Estimated by a model fitted to DFT

Task: estimate the estimated r2SCAN+rVV10 result for I41/amd Sn(110) on Pm-3m AuZn(111).
Answer: interfacial work of separation 1.62 J/m^2

Q: What does estimated r2SCAN+rVV10 give for a ZrN(100)/RuO2(100) junction?
A: The interfacial work of separation is 3.15 J/m^2.